Machine-learning estimates, not calculations

ML-predicted r2SCAN+rVV10 run on Fm-3m LaMg3(100) on a P-31m PbSb2O6(10-12) substrate (remark: this method failed a lab check: work of separation) finished: interfacial work of separation = 3.77 J m⁻²
ML-predicted r2SCAN+rVV10 run on Zr(0001)/SrHfO3(001) interface (remark: this method failed a lab check: a work of adhesion's change between two substrates) finished: interfacial work of separation = 2.15 J m⁻²
ML-predicted r2SCAN+rVV10 run on C2/m CoGe(001) on a Pm-3m YAg(100) substrate finished: interfacial work of separation = 3.99 J m⁻²
ML-predicted r2SCAN+rVV10 run on Fm-3m LaSe(100) on an I41/amd Zr9S2(001) substrate finished: interfacial work of separation = 1.66 J m⁻²
ML-predicted r2SCAN+rVV10 run on I4/mcm Zr2Si(001) on a Fm-3m Al(100) substrate finished: interfacial work of separation = 3.54 J m⁻²
ML-predicted r2SCAN+rVV10 run on P21/c Ca3WO6(10-1) on a R-3c GaBO3(10-11) substrate finished: interfacial work of separation = 1.4 J m⁻²
ML-predicted r2SCAN+rVV10 run on Im-3m Ta(110) on I4/mcm Fe2B(101) finished: interfacial work of separation = 4.74 J m⁻²
ML-predicted r2SCAN+rVV10 run on Ag(001)/MoSi2(110) interface (remark: this method has passed no lab check, and failed one on pairs that react) finished: interfacial work of separation = 2.23 J m⁻²
ML-predicted r2SCAN+rVV10 run on Pm-3n V3Ge(110) on a P63/mmc Mo2GaC(10-10) substrate finished: interfacial work of separation = 4.13 J m⁻²
ML-predicted r2SCAN+rVV10 run on P-3m1 PdTe2(0001) on a R-3m BaGeF6(11-20) substrate (remark: this method failed a lab check: work of separation) finished: interfacial work of separation = 0.17 J m⁻²
ML-predicted r2SCAN+rVV10 run on Fm-3m La(100) on a Pnma NiSi(011) substrate finished: interfacial work of separation = 3.11 J m⁻²
ML-predicted r2SCAN+rVV10 run on C2/m CoGe(001) on a Fm-3m Co(111) substrate finished: interfacial work of separation = 3.22 J m⁻²
ML-predicted r2SCAN+rVV10 run on Pm-3n Nb3Pt(110) on a Pnma CaTiO3(100) substrate (remark: this method failed a lab check: work of separation) finished: interfacial work of separation = 2.7 J m⁻²
ML-predicted r2SCAN+rVV10 run on P-3m1 ZrTe2(0001) on an I4/mmm Ba2ZnN2(101) substrate (remark: this method failed a lab check: work of separation) finished: interfacial work of separation = 0.59 J m⁻²
ML-predicted r2SCAN+rVV10 run on Cmcm BaZnOS(010) on a C2/m AlNbO4(001) substrate finished: interfacial work of separation = 0.49 J m⁻²
ML-predicted r2SCAN+rVV10 run on F-43m BN(110) on a R-3c LaAlO3(11-20) substrate finished: interfacial work of separation = 2.05 J m⁻²
ML-predicted r2SCAN+rVV10 run on Pnma Ni2Ge(001) on an I4/mmm TiH2(101) substrate finished: interfacial work of separation = 2.88 J m⁻²
ML-predicted r2SCAN+rVV10 run on Na(110) on Ca-ended CaTiO3(010) (orthorhombic perovskite structure) (remark: this method failed a lab check: a work of adhesion's change between two substrates) finished: interfacial work of separation = 0.48 J m⁻²
ML-predicted r2SCAN+rVV10 run on P4/mbm Hf3Si2(100) on P63/mmc AuSn(0001) finished: interfacial work of separation = 3.38 J m⁻²
ML-predicted r2SCAN+rVV10 run on Ti(0001) on NiGe(210) (MnP structure) (remark: this method has passed no lab check, and failed one on pairs that react) finished: interfacial work of separation = 3.77 J m⁻²
ML-predicted r2SCAN+rVV10 run on Fm-3m NiSi2(111) on a P4/mbm Ta3B2(110) substrate finished: interfacial work of separation = 3.85 J m⁻²
ML-predicted r2SCAN+rVV10 run on Fm-3m Al(100) on a R-3m NaHoS2(10-14) substrate (remark: this method failed a lab check: work of separation) finished: interfacial work of separation = 0.81 J m⁻²
ML-predicted r2SCAN+rVV10 run on Pm-3m ZrRu(100) on a Pm-3m K3AuO(100) substrate (remark: this method failed a lab check: work of separation) finished: interfacial work of separation = 1.13 J m⁻²
ML-predicted r2SCAN+rVV10 run on R-3m PtCoO2(01-12) on an I-42d MgGeAs2(100) substrate (remark: this method failed a lab check: work of separation) finished: interfacial work of separation = 1.54 J m⁻²
ML-predicted r2SCAN+rVV10 run on Pm-3m ThTe(100) on an I4/mcm Zr2Ni(110) substrate finished: interfacial work of separation = 3.02 J m⁻²
ML-predicted r2SCAN+rVV10 run on P63/mmc Tc(10-10) on a Pcca BiGaO3(001) substrate (remark: this method failed a lab check: work of separation) finished: interfacial work of separation = 1.77 J m⁻²
ML-predicted r2SCAN+rVV10 run on Pnnm CuSe2(010) on a Fd-3m Bi2Ru2O7(100) substrate finished: interfacial work of separation = 0.74 J m⁻²
ML-predicted r2SCAN+rVV10 run on Pm-3m CoGa(110) on a C2/m CuAl(001) substrate finished: interfacial work of separation = 2.78 J m⁻²
ML-predicted r2SCAN+rVV10 run on F-43m AlSb(111)A on a F-43m ZnTe(111)B substrate finished: interfacial work of separation = 1.39 J m⁻²
ML-predicted r2SCAN+rVV10 run on P6/mmm ScB2(0001) on R-3m TlBiTe2(0001) (remark: this method failed a lab check: work of separation) finished: interfacial work of separation = 1.75 J m⁻²
ML-predicted r2SCAN+rVV10 run on Fd-3m PrPt2(110) on a Fd-3m ZnAl2O4(110) substrate (remark: this method failed a lab check: work of separation) finished: interfacial work of separation = 2.22 J m⁻²
ML-predicted r2SCAN+rVV10 run on Fd-3m La2Hf2O7(110) on a Pnma CaTiO3(001) substrate finished: interfacial work of separation = 0.93 J m⁻²